ML estimates for known or invented materials (not calculations)

With ML-r²SCAN+rVV10, we obtain for Ga(010) on VN(110) (rock salt structure) (remark: this method failed a lab check) a work of separation W_sep of 2.36 J m-2.

With ML-r²SCAN+rVV10, we obtain for cubic ordered MgSe₀.₈₇₅S₀.₁₂₅ (Fd-3m) a ΔHf of -1.49 eV per atom.

Calculations on amorphous Mo53Si37B10 oxide with ML-r²SCAN+rVV10 (remark: a learned potential made the glass) yield a modulus of elasticity of 43.6 GPa.

Calculations on PbThN2 (R-3m) with ML-r²SCAN yield a high-frequency dielectric constant ε∞ of 9.5.